Estimates, from a fitted model

For each compound: ML-estimated bandgap [eV]; ML-estimated Debye temperature [K]; ML-estimated enthalpy of formation from the elements [eV per atom]
RbSrZr$_4$Co$_3$F$_{25}$ | 4.2 334 -3.5
Hg$_4$InAs$_{1.3}$Br$_{4.7}$ | 2.2 120 -0.55
CaNaBO$_3$ | 6.0 507 -2.9
Ca$_4$TbCr$_3$O$_{10}$ | 2.9 518 -3.0
triclinic Cs$_3$Sn$_2$P$_7$O$_{21}$ (space group P$\bar{1}$, #2) | 4.9 289 -2.3
Mg$_2$VSb$_3$ | 0.41 229 -0.30
BaCuTe0.25Se0.75F | 2.7 239 -2.2
ZnO$_{0.62}$S$_{0.38}$ | 2.9 379 -1.5
hexagonal Al$_{0.7}$B$_{0.3}$N (space group P6$_3$mc, #186) | 6.0 1013 -1.4
CaLiF3 | 11.5 548 -3.8
CsCl$_{0.94}$I$_{0.06}$ | 7.7 166 -2.3
EuScCoS3 | 1.0 313 -1.8
Cu2Zn2TeF6 | 2.7 281 -1.9
orthorhombic RbCr$_2$O$_2$ (space group Pnma, #62) | 1.6 320 -1.7
RbTl$_2$AgSb$_4$ | 0.48 131 -0.16
Rb$_3$Eu$_3$SnS$_8$ | 1.7 197 -1.7
monoclinic Pr$_{0.2}$Tb$_{0.8}$BH$_2$O$_5$ (space group P2$_1$, #4) | 4.9 400 -2.4
ZnC$_{0.99}$H$_{0.01}$N$_2$ | 4.3 353 -0.16
Sm$_6$Ni(SnS$_7$)$_2$ | 1.6 276 -1.7
RbSn5BiO12 | 3.3 395 -1.8
Ba$_2$VS$_4$ | 1.5 210 -1.8
K$_4$S$_3$ | 2.0 232 -1.2
YAlSe$_3$ | 2.5 224 -1.6
CuIn0.7Al0.3O2 | 2.3 407 -1.7